Estimates, from a fitted model

For each compound: ML-estimated incompressibility [GPa]; ML-estimated volume per atom [Å³/atom]
Cd1.007O0.945Sb0.0392Fe0.0098 139 13.66
Dy1.99Pr0.01O3 148 15.11
AlSi 83 18.38
Rb5FeF8 33.7 19.29
Mg3Sc4As6O24 121 12.32
BaMn2Al9 (No. 191) 73 18.33
ZrPO4 130 11.55
Cu3Pd0.989Al0.06N0.94 165 11.68
Ge0.01Ti0.99Se2 37.6 21.8
Co(ClO3)2 23.1 14.03
In2GeTe4 25.4 33.1
KCaMg2F7 69 13.09
Ti4InN3 208 11.89
Cu6Ge3.5Sn1.5 99 15.47
Rh3Sn 215 15.06
SiSnTe 36.7 27.5
Al4GeC4 (No. 186) 167 11.70
Ti0.04Sm0.96 37.4 32.7
Al1.99Cr0.01Co3Si6O18 (No. 192) 130 11.35
MgAgMo2 126 16.70
TaNbFe2S8 56 18.51
LaAlRh4 158 17.07
La2Co4Cu2O11 155 10.68
Mn2.43Fe0.47Ca0.12Al1.98Si2.4Mo0.6O12 160 10.32
K4Eu9Si3PbO7 49.9 23.7
Fe6H5HoO8 108 9.59
W5GaB2 314 12.77
Mg2Br2O 38.2 19.81
La7Bi3S8O15 79 17.83
Ni2.25Mn0.5Sn0.75As0.5 133 13.77
RbCr3Fe3O6 123 12.03
Mg1.16Ni0.84SiO4 153 9.83